Compound; Space group; Case; Functional; Remark; (0/1+) defect level above the top of the valence band [eV]
In₂AgPSe₂; I-4m2, no. 119; Sn substitutional on In (Sn(In)); ML-HSE06; further charges may be stable; 0.9